Surrogate-model predictions

1. monoclinic hafnium oxide, defect pair of F at an interstitial site and a substitutional Fe impurity at the Hf site (F_i–Fe_Hf): estimated DFT-HSE06 (remark: shallow levels aren't counted) transition level above valence band (-1/-2) 1.93 eV